README: all listed values are machine-learned estimates of what the stated method would give and should not be cited as calculations or measurements. Some random noise has been added.

As for Cl on N's site next to interstitial Co in wurtzite GaN (P63mc), the pairing energy (neutral defects, positive if bound) with surrogate DFT-HSE06 comes out at 1.01 eV.
The surrogate DFT-HSE06 functional places the binding energy of the complex (neutral defects, positive means attraction) for the (Sb_O + Liᵢ) complex in ceria (CeO₂) at 1.7 eV.
In surrogate DFT-HSE06, the binding energy (positive if they attract) (between neutral defects) associated with the silicon-barium pair (Si(O)–Ba(Ti)) in anatase TiO2 (I4_1/amd) is 3.1 eV.
Property: pairwise binding energy; system: a single C atom replacing S with one Nb atom in place of a host W atom as its nearest neighbour in monolayer WS$_{2}$ (remark: all defects neutral); surrogate DFT-HSE06 value: 0.8 eV.
The pair binding energy (positive = bound) for neutral pair from neutral constituents obtained with surrogate DFT-HSE06 for a substitutional Sr impurity at the Zn site next to the Pd interstitial in zinc-blende ZnS (F-43m) is about 0.7 eV.
The short answer is that the surrogate DFT-HSE06 binding energy (neutral pair from neutral constituents, positive = bound) for Hf on Si's site next to interstitial Hf in 3C-SiC (F-43m) is 0.6 eV.
